ML-HSE06 + spin-orbit coupling gives the Al0.625In0.375Sb/Cd0.6875Mg0.3125Se0.125Te0.875 interface on a (110) Al0.25Ga0.75Sb substrate (remark: this method failed a lab check) a VBM of In0.375Al0.625Sb relative to Cd0.6875Mg0.3125Se0.125Te0.875 of 0.79 eV.
ML-HSE06 + spin-orbit coupling predicts that the Ga0.9375In0.0625Sb/AlSb0.5625As0.4375 interface on a (001) ZnSe0.4375Te0.5625 substrate (remark: this method failed a lab check) has a VBM of In0.0625Ga0.9375Sb relative to AlAs0.4375Sb0.5625 of 0.88 eV.
ML-HSE06 + spin-orbit coupling predicts that the InSb0.1875P0.8125/AlSb0.75P0.25 interface on a (001) InP substrate (remark: this method failed a lab check) has a VBM of InP0.8125Sb0.1875 relative to AlP0.25Sb0.75 of -0.15 eV.
ML-HSE06 + spin-orbit coupling predicts that the GaAs/Al0.875Ga0.125As0.9375Sb0.0625 interface on a (001) InAs substrate (remark: this method failed a lab check) has a VBM of GaAs relative to Al0.875Ga0.125As0.9375Sb0.0625 of 0.40 eV.